According to ML-r2SCAN with HSE06 band edges, V on Si's site in Ru3Al2Si3 [P-1] (in the growth that favours it most) (remark: further charges may be stable) has a midgap formation energy of 1.2 eV.
At the ML-DFT (r2SCAN) level, the neutral point defect V_S in yttrium lead gold sulfide (Y₇PbAu₇S₁₆) [#123] (S-rich) shows a defect formation enthalpy ΔH_f of 1.3 eV.
According to ML-DFT (r2SCAN), Sr3OS2 [C2/c] (at 300 K) has a lattice thermal conductivity κ_pure of isotopically pure material of 3.1 W/m·K.
According to ML-r2SCANh, cadmium rhenium oxide (Cd₂Re₃O₈) [#212] (remark: without LO-TO splitting) has a top zone-centre optical mode of 802 cm-1.
According to ML-r2SCAN+rVV10 with HSE06 band edges, the Pd(001)/Ca-terminated CaTiO₃(010) (orthorhombic perovskite structure) interface has an n-SBH of 1.6 eV.
At the ML-r2SCAN+rVV10 level, Ba3As2P4H12O12 [Pmm2] shows a predicted bandgap energy of 3.9 eV.
At the ML-DFT (r2SCAN) level, lanthanum ytterbium sulfide (LaYbS₃) [#11] shows a modulus of rigidity of 35 GPa.
At the ML-DFT (r2SCAN) level, the (01-15) surface of CaSnGe2N3 [R3m] shows a surface energy σ of 0.7 J/m².